Calculated results with some random noise added

approximate HSE06 run on monoclinic HfO2, Si_Hf-Ti_Hf pair (remark: the host may rearrange around Si_Hf–Ti_Hf(+2)) finished: pair binding energy at total charge +2 = 0.39 eV